{"compound": "HgCu2SiSe4", "space_group": "Pmn21, no. 31", "system": "phosphorus dopant on a silicon site (P_Si)", "method": "ML-HSE06 hybrid DFT", "remark": "further charges may be stable", "transition level above valence band (+1/0) [eV]": 1.04}
{"compound": "SnCdAsP", "space_group": "I212121, no. 24", "system": "vacancy on the phosphorus sublattice (V_P)", "method": "ML-HSE06 hybrid DFT", "remark": "further charges may be stable", "transition level above valence band (+1/0) [eV]": 0.48}
{"compound": "Ga5P3Se3", "space_group": "Pmm2", "system": "Se on Ga's site", "method": "ML-r²SCAN with HSE06 band edges", "remark": "further charges may be stable", "transition level above valence band (+1/0) [eV]": 0.21}
{"compound": "MgSc2ZrTe6", "space_group": "P-31m", "system": "Te on Zr's site", "method": "ML-r²SCAN with HSE06 band edges", "remark": "further charges may be stable", "transition level above valence band (+1/0) [eV]": 0.10}
{"compound": "magnesium silicon nitride", "space_group": "Pna21, no. 33", "system": "vacancy on the nitrogen sublattice (V_N)", "method": "ML-r²SCAN with HSE06 band edges", "remark": "further charges may be stable", "transition level above valence band (+1/0) [eV]": 3.74}
{"compound": "Cd2CaBr6", "space_group": "C2/m, no. 12", "system": "cadmium self-interstitial (Cd_i)", "method": "ML-HSE06 hybrid DFT", "remark": "further charges may be stable", "transition level above valence band (+1/0) [eV]": 3.11}
{"compound": "AuAsO4", "space_group": "C2/c, no. 15", "system": "sulfur dopant on an arsenic site (S_As)", "method": "ML-HSE06 hybrid DFT", "remark": "further charges may be stable", "transition level above valence band (+1/0) [eV]": 2.43}
{"compound": "calcium orthogermanate", "space_group": "Pnma, no. 62", "system": "antimony dopant on a germanium site (Sb_Ge)", "method": "ML-HSE06 hybrid DFT", "remark": "further charges may be stable", "transition level above valence band (+1/0) [eV]": 3.60}
{"compound": "indium niobate", "space_group": "P2/c, no. 13", "system": "hydrogen interstitial defect (H_i)", "method": "ML-HSE06 hybrid DFT", "remark": "further charges may be stable", "transition level above valence band (+1/0) [eV]": 4.21}
{"compound": "VCu3S4", "space_group": "P-43m, no. 215", "system": "magnesium dopant on a copper site (Mg_Cu)", "method": "ML-HSE06 hybrid DFT", "remark": "further charges may be stable", "transition level above valence band (+1/0) [eV]": 0.64}
{"compound": "Ga2ZnGeN4", "space_group": "I-42m, no. 121", "system": "sulfur dopant on a nitrogen site (S_N)", "method": "ML-HSE06 hybrid DFT", "remark": "further charges may be stable", "transition level above valence band (+1/0) [eV]": 3.02}
{"compound": "barium orthosilicate", "space_group": "Pnma, no. 62", "system": "niobium dopant on a silicon site (Nb_Si)", "method": "ML-HSE06 hybrid DFT", "remark": "further charges may be stable", "transition level above valence band (+1/0) [eV]": 4.67}
{"compound": "germanium monoxide", "space_group": "Pnma, no. 62", "system": "arsenic dopant on a germanium site (As_Ge)", "method": "ML-HSE06 hybrid DFT", "remark": "further charges may be stable", "transition level above valence band (+1/0) [eV]": 1.65}
{"compound": "CuRb2P", "space_group": "Pnma, no. 62", "system": "vacancy on the phosphorus sublattice (V_P)", "method": "ML-r²SCAN+rVV10 with HSE06 band edges", "remark": "further charges may be stable", "transition level above valence band (+1/0) [eV]": 1.47}
{"compound": "GaBa2GeN", "space_group": "P21/m, no. 11", "system": "antisite nitrogen on the germanium sublattice (N_Ge)", "method": "ML-r²SCAN+rVV10 with HSE06 band edges", "remark": "further charges may be stable", "transition level above valence band (+1/0) [eV]": 0.33}
{"compound": "Lu2CaO4", "space_group": "Fd-3m, no. 227", "system": "antisite lutetium on the calcium sublattice (Lu_Ca)", "method": "ML-r²SCAN with HSE06 band edges", "remark": "further charges may be stable", "transition level above valence band (+1/0) [eV]": 5.34}
{"compound": "BeZn2O3", "space_group": "P21, no. 4", "system": "vacancy on the zinc sublattice (V_Zn)", "method": "ML-r²SCAN with HSE06 band edges", "remark": "further charges may be stable", "transition level above valence band (+1/0) [eV]": 0.63}
{"compound": "tantalum pentoxide", "space_group": "C2/c, no. 15", "system": "tungsten dopant on a tantalum site (W_Ta)", "method": "ML-r²SCAN with HSE06 band edges", "remark": "further charges may be stable", "transition level above valence band (+1/0) [eV]": 3.62}
{"compound": "MgSi2O5", "space_group": "Cmcm, no. 63", "system": "oxygen self-interstitial (O_i)", "method": "ML-r²SCAN with HSE06 band edges", "remark": "further charges may be stable", "transition level above valence band (+1/0) [eV]": 1.20}
{"compound": "K6Si2O7", "space_group": "P21/c, no. 14", "system": "boron dopant on an oxygen site (B_O)", "method": "ML-HSE06 hybrid DFT", "remark": "further charges may be stable", "transition level above valence band (+1/0) [eV]": 1.89}
{"compound": "Ga2AsP", "space_group": "P-4m2, no. 115", "system": "phosphorus self-interstitial (P_i)", "method": "ML-HSE06 hybrid DFT", "remark": "further charges may be stable", "transition level above valence band (+1/0) [eV]": 0.73}
{"compound": "SiSe2", "space_group": "P21/c", "system": "Br on Se's site", "method": "ML-HSE06 hybrid DFT", "remark": "further charges may be stable", "transition level above valence band (+1/0) [eV]": 1.93}
{"compound": "AlGaAs2", "space_group": "R3m, no. 160", "system": "magnesium dopant on an aluminum site (Mg_Al)", "method": "ML-HSE06 hybrid DFT", "remark": "further charges may be stable", "transition level above valence band (+1/0) [eV]": 0.01}
{"compound": "zirconium tungstate", "space_group": "P213, no. 198", "system": "chlorine dopant on an oxygen site (Cl_O)", "method": "ML-HSE06 hybrid DFT", "remark": "further charges may be stable", "transition level above valence band (+1/0) [eV]": 3.86}